All results below come from a machine-learned surrogate that estimates what the named method would give; none is a calculation or measurement. Some random noise has been added.

The estimated HSE06 functional places the pairing energy (isolated neutral defects minus neutral pair, positive if bound) for rutile SnO2 with the O_i defect sitting right next to an interstitial Fe atom at 2.1 eV.
Estimated HSE06 | the first-neighbour pair formed by a single Si atom replacing Ga and substitutional Te on the As site in GaAs | neutral-pair binding energy (positive when the pair is more stable than its separate neutral parts) | 0.02 eV
The table lists the estimated HSE06 defect binding energy (pair and separate parts all uncharged, positive means bound) for a single Br atom replacing O adjacent to an extra S atom between lattice sites in α-quartz SiO2 as 3.5 eV.
Evaluating the pair stabilization energy (energy saved by combining two neutral defects into a neutral complex) for one Zr atom in an interstitial position as a nearest neighbour of O substituting for N in bulk hexagonal BN with estimated HSE06 gives about 1.1 eV.
With estimated HSE06, the pair binding energy (energy of the isolated neutral defects minus that of the neutral pair) for ZrO2 with the As-on-O substitution sitting right next to an extra Co atom between lattice sites is 2.7 eV.
Q: What is the estimated HSE06 binding energy (cost of moving the two defects far apart, all species neutral) for the nearest-neighbour configuration of the N interstitial and substitutional Cl on the O site in tetragonal SrTiO3? A: 2.52 eV.
The estimated HSE06 functional places the binding energy (cost of moving the two defects far apart, all species neutral) for the 1NN complex of a single Na atom replacing Hf with one Pd atom in an interstitial position in polar orthorhombic HfO2 at about 5.8 eV.
As for one Cr atom in an interstitial position immediately neighbouring an extra Fe atom between lattice sites in InGaZnO4 (P2/m), the neutral complex binding energy with estimated HSE06 comes out at 1.1 eV.
Note that the estimated HSE06 defect-pair binding energy (all species neutral, positive for attraction) for one Cl atom adsorbed on the sheet adjacent to substitutional Ba on the W site in monolayer WS2 is 3.68 eV.
The estimated HSE06 functional places the binding energy (neutral pair relative to its separate neutral parts, positive if bound) for the vanadium-on-Zr substitution in the first coordination shell of Pt on the Zr sublattice in ZrSiO4 (I41/amd) at 4.7 eV.
Question: For a complex of Se on the O sublattice and an interstitial Mn atom at nearest-neighbour separation in quartz-type GeO2 (remark: all defects neutral), what is the defect-defect binding energy in estimated HSE06? Answer: -0.2 eV.
Using estimated HSE06, we find that the binding energy (cost of moving the two defects far apart, all species neutral) for one Sb atom in place of a host N atom adjacent to a single B interstitial in bulk hexagonal BN is 3.8 eV.
